Estimates, from a fitted model

# ML-estimated static dielectric constant; ML-estimated enthalpy of formation [eV/atom]; ML-estimated highest zone-center phonon frequency [cm⁻¹]
samarium yttrium oxide SmYO3: 20.9, -3.87, 615
lead tin selenide Pb0.82Sn0.18Se: 281, -0.48, 50.8
TiS1.88Se0.12 [P-3m1]: 95, -1.43, 377
NiTeCl6O25: 4.69, -0.25, 1344
CeFe2O4: 23.3, -2.43, 672
Ce4Si2Se3O7: 14.1, -3.20, 748
calcium yttrium cobalt oxide Ca4YCo3O10: 15.0, -2.53, 677
CoCe2SiO6 [P2_1/c]: 17.2, -3.22, 819
barium gadolinium niobium selenide Ba2GdNbSe6: 28.1, -1.75, 260
Ba7HgGe4S16: 12.2, -1.53, 441
ordered Ta1.5Nb0.5SF8: 7.6, -2.97, 834
strontium lanthanum tantalum oxide Sr4La3Ta5O21: 37.5, -3.42, 871
Be0.4Ca0.6O: 10.8, -3.22, 904
Al2SrAs2O7 [R32]: 7.0, -2.61, 958
Al4H3O4Cl: 6.7, -2.19, 1853
holmium iron chromium oxide HoFe0.9Cr0.1O3: 25.9, -2.88, 663
Li3.12P0.6As0.4O4: 6.3, -2.49, 1078
terbium tungsten oxide Tb2W4O11: 19.6, -2.64, 797
nickel calcium oxide Ni0.3Ca2.7O4: 11.3, -2.77, 613
strontium tantalum cadmium sulfide Sr2Ta4Cd3S15 [P-3m1]: 33.6, -1.19, 416
Bi0.08Y0.92VO4: 12.1, -3.10, 890
cesium lanthanum tantalum oxide CsLa2TaO6: 26.8, -3.33, 764
magnesium beryllium oxide Mg0.78Be0.22O: 9.8, -3.11, 691
CsBiNb2O7: 87, -2.43, 893
La2MnCuO6: 23.5, -2.74, 652
Na2Sn4BrF15: 8.0, -2.58, 612
beryllium magnesium oxide Be0.89Mg0.11O: 7.7, -3.10, 973
ZnBr2O6: 7.1, -0.36, 880
zinc bismuth oxide ZnBiO3: 28.4, -1.33, 586
Ba2Mg0.8Be0.2WO6: 18.6, -3.02, 849
Na5Mn3Cl11: 6.7, -1.86, 272
Mg2SrTeO6: 11.0, -2.54, 771